P-3m1 Ge2Sb2Te5(0001) on P63/mmc PtSb(10-10) | ML-r2SCAN+rVV10 (remark: this method failed a lab check) | W_sep 0.45 J/m^2